Surrogate-model predictions for possibly hypothetical materials:

Calculations on La2MgHfO6 in P21/c with ML-r2SCAN+rVV10 yield a shear modulus μ of 84 GPa. With ML-r²SCAN, we obtain for LiGe2N3 in Cmc21 a shear modulus μ of 94 GPa.